Estimates for ideal, clean interfaces

[surrogate r2SCAN+rVV10] TaN-terminated tungsten carbide-type TaN (10−11) with a CoAl (110) overlayer (remark: this method has passed no lab check, and failed one on pairs that react): work of separation = 3.4 J/m²
[surrogate r2SCAN+rVV10] hexagonal MoC (10-10)/rhombohedral KErTe2 (10-14) (remark: this method failed a lab check: work of separation): work of separation = 1 J/m²
[surrogate r2SCAN+rVV10] P-6m2 WN(10-12) on Cmcm NiB(111): work of separation = 4.5 J/m²
[surrogate r2SCAN+rVV10] cubic LaSn3 (111)/ε-GaSe (0001) (remark: this method failed a lab check: work of separation): work of separation = 0.4 J/m²
[surrogate r2SCAN+rVV10] hexagonal Hf (0001)/tetragonal Mo5Si3 (101): work of separation = 4.5 J/m²
[surrogate r2SCAN+rVV10] cubic LaH2 (111)/orthorhombic Ti9Se2 (100): work of separation = 1.9 J/m²
[surrogate r2SCAN+rVV10] tetragonal CuAl2 (211)/orthorhombic BaAg2 (011): work of separation = 1.6 J/m²
[surrogate r2SCAN+rVV10] Pm-3m NiAl(111) on Fm-3m HfO2(111) (remark: this method failed a lab check: work of separation): work of separation = 1.3 J/m²
[surrogate r2SCAN+rVV10] YB-terminated YB2 (11−21) with an Al3Sc (111) overlayer (remark: this method has passed no lab check, and failed one on pairs that react): work of separation = 2.5 J/m²
[surrogate r2SCAN+rVV10] tetragonal PdHg (110)/cubic ZnS (110) (remark: this method failed a lab check: work of separation): work of separation = 0.7 J/m²
[surrogate r2SCAN+rVV10] cubic BaNbO3 (100)/L10 MnPt (101): work of separation = 2 J/m²
[surrogate r2SCAN+rVV10] bcc W (111)/antifluorite Na2O (111) (remark: this method failed a lab check: work of separation): work of separation = 1.6 J/m²
[surrogate r2SCAN+rVV10] cubic GaAs (100)/orthorhombic SrHfO3 (010): work of separation = 1.4 J/m²
[surrogate r2SCAN+rVV10] rhombohedral NaErS2 (0001)/TiO2 (110) [P42/mnm]: work of separation = 0.5 J/m²
[surrogate r2SCAN+rVV10] cubic CsAu (110)/TiO2 (101) [I41/amd]: work of separation = 0.5 J/m²
[surrogate r2SCAN+rVV10] cubic Ca (100)/cubic YSe (100): work of separation = 1 J/m²
[surrogate r2SCAN+rVV10] tetragonal MgSiAs2 (001)/cubic MgAl2O4 (100): work of separation = 2.6 J/m²
[surrogate r2SCAN+rVV10] cubic BaNbO3 (110)/trigonal Ti2O (10-10): work of separation = 2.8 J/m²
[surrogate r2SCAN+rVV10] monoclinic NbAs2 (20-1)/cubic Ba3SnO (111): work of separation = 2 J/m²
[surrogate r2SCAN+rVV10] hexagonal Cd (10-10)/orthorhombic RuSb2 (010) (remark: this method failed a lab check: work of separation): work of separation = 1.2 J/m²
[surrogate r2SCAN+rVV10] tetragonal ZrO2 (100)/tetragonal PtS (101): work of separation = 0.8 J/m²
[surrogate r2SCAN+rVV10] brookite-type TiO2 (001) with a Mo (110) overlayer (remark: this method failed a lab check: a work of adhesion's change between two substrates): work of separation = 2.3 J/m²
[surrogate r2SCAN+rVV10] R-3m Bi4Se3(0001) on P-3m1 Sc2C(0001): work of separation = 2.7 J/m²
[surrogate r2SCAN+rVV10] I4/mcm V5Si3(100) on Pm-3n Cr3Si(100): work of separation = 5.4 J/m²